Estimates, from a fitted model

For each compound: ML-estimated refractive index n; ML-estimated Debye temperature [kelvin]
SbTeCl3F6 (P21/c) is 1.61 164
potassium tantalum oxide (K2Ta4O11) is 2.02 379
K2AsF6 is 1.39 243
K2GeO3 is 1.60 333
Rb2Sr2Se3O12 is 1.59 270
RbZnPH2O5 is 1.57 323
KBRu2O6 is 2.56 395
cesium rhenium sulfide (CsReS4) is 2.29 136
NaGaSi3O8 is 1.55 479
palladium chloride (PdCl4) (C2/c) is 2.38 165
lanthanum chromium copper oxide (La3CrCuO7) is 2.29 389
hafnium zirconium titanium oxide (Hf0.8Zr0.2TiO4) is 2.33 509
Ba4Ge3S9Cl1.95F0.05 is 2.08 222
CsSrCl3 is 1.58 185
BaSiH8O4F6 is 1.42 325
calcium lutetium titanium oxide (CaLu2Ti2O8) is 2.20 487
FeSiP2 is 4.16 575
SmTmO3 is 2.04 403
strontium yttrium platinum oxide (SrY2PtO5) is 2.21 389
Re3S7I7 is 2.93 141
CaMg(TiO3)2 (R-3) is 2.17 637
Rb2Nb2YO7Cl is 1.94 333
calcium bismuth oxide (CaBi4O7) is 2.38 239
NH4MgF3 is 1.39 499